Estimates, from a fitted model

For each compound: ML-estimated hardness [HV]; ML-estimated shear modulus μ [gigapascals]; ML-estimated total thermal conductivity [W/(m K)]; ML-estimated thermal expansion coefficient α [10⁻⁶/K]; ML-estimated melting point T_m [K]
Sb4O3 | 274 25.9 1.64 15.1 979
cubic Y5Tb3O12 (Ia-3d, #230) | 867 67 6.8 8.3 2511
Ni2Ti | 712 82 14.5 11.4 1535
ScTe4 | 139 19.5 12.2 15.3 1201
LiB2 | 1321 73 49.6 13.6 1700
Ba3Ge8Mg2O21 | 635 42.5 2.27 8.7 1514
Ti3Si2Ge | 1261 95 10.9 10.1 2008
ZnRb5Ge2P5 | 260 11.9 1.12 24.7 1027